crystal & symmetry & theory & valence-band spin-splitting coefficient α [eV Å] \\
\hline
LiAg$_2$Cl$_3$ & Pmmn, No. 59 & ML-r2SCAN with spin–orbit coupling & 0.0000 \\
CsLaGeS4 & P21/m & ML-r2SCAN with spin–orbit coupling & 0.0000 \\
Li$_2$ZnSn$_2$S$_6$ & Ibam, No. 72 & ML-r2SCAN with spin–orbit coupling & 0.0000 \\
Ra2Fe2O5 & C2/m & ML-r2SCAN with spin–orbit coupling & 0.0000 \\
SrHgTe$_2$ & Pmn2$_1$, No. 31 & ML-r2SCAN with spin–orbit coupling & 0.5294 \\
C$_4$H$_{10}$CdCl$_8$O$_6$ & P-1, No. 2 & ML-r2SCAN with spin–orbit coupling & 0.0000 \\
Zr4ON3F5 & P21/c & ML-r2SCAN with spin–orbit coupling & 0.0000 \\
FeB$_2$C$_2$ & Pnnm, No. 58 & ML-r2SCAN with spin–orbit coupling & 0.0000 \\
KNa2Si4Ge8H3 & P2/c & ML-r2SCAN with spin–orbit coupling & 0.0000 \\
MgB$_2$C$_2$ & Pnnm, No. 58 & ML-r2SCAN with spin–orbit coupling & 0.0000 \\
Na$_2$ThSe$_3$ & C2/m, No. 12 & ML-r2SCAN with spin–orbit coupling & 0.0000 \\
C13H13AgN2O2Os & P-1, #2 & ML-r2SCAN with spin–orbit coupling & 0.0000 \\
K8ThMo6O24 & P-1 & ML-r2SCAN with spin–orbit coupling & 0.0000 \\
cesium tetrabromothallate (CsTlBr$_4$) & P2$_1$/c, No. 14 & ML-r2SCAN with spin–orbit coupling & 0.0000 \\
ZnInAlTe$_4$ & Cc, No. 9 & ML-r2SCAN with spin–orbit coupling & 0.1710 \\
BaSi$_2$PbO$_6$ & Pm-3m, No. 221 & ML-r2SCAN with spin–orbit coupling & 0.0000 \\
FrRb$_2$GaCl$_6$F$_2$ & C2/m, No. 12 & ML-r2SCAN with spin–orbit coupling & 0.0000 \\
Fr3Be2NbCl10 & P1 & ML-r2SCAN with spin–orbit coupling & 0.0793 \\
Rb$_2$GeSbOS$_3$I & P2$_1$, No. 4 & ML-r2SCAN with spin–orbit coupling & 0.1317 \\
CaTi$_2$O$_5$ & Cmcm, No. 63 & ML-r2SCAN with spin–orbit coupling & 0.0000 \\
Al$_2$Bi$_2$PtC$_3$O$_{11}$ & P-1, No. 2 & ML-r2SCAN with spin–orbit coupling & 0.0000 \\
C$_{20}$H$_{22}$Ag$_2$F$_{12}$O$_4$S$_4$ & P-1, No. 2 & ML-r2SCAN with spin–orbit coupling & 0.0000 \\
Sb(TeO$_3$)F & P2$_1$/m, No. 11 & ML-r2SCAN with spin–orbit coupling & 0.0000 \\
Mg$_{20}$Te$_3$Se$_{15}$S$_2$ & I4/mmm, No. 139 & ML-r2SCAN with spin–orbit coupling & 0.0000 \\
Ba$_4$(HF$_2$)(AsF$_6$)$_3$F$_4$ & P-1, No. 2 & ML-r2SCAN with spin–orbit coupling & 0.0000 \\
KLiMgPo$_2$ & Cm, No. 8 & ML-r2SCAN with spin–orbit coupling & 0.2064 \\
Li2Ta4O11 & R-3c & ML-r2SCAN with spin–orbit coupling & 0.0000 \\
KAg$_2$InCl$_6$ & R3, No. 146 & ML-r2SCAN with spin–orbit coupling & 0.1163 \\
LiYSnC$_2$O$_7$ & P-1, No. 2 & ML-r2SCAN with spin–orbit coupling & 0.0000 \\
SmSc3B4O12 & P-1, #2 & ML-r2SCAN with spin–orbit coupling & 0.0000 \\
Cs$_4$BaSr$_3$I$_{12}$ & Pbca, No. 61 & ML-r2SCAN with spin–orbit coupling & 0.0000 \\
NbAs$_3$Se$_2$O$_8$ & R-3m, No. 166 & ML-r2SCAN with spin–orbit coupling & 0.0000 \\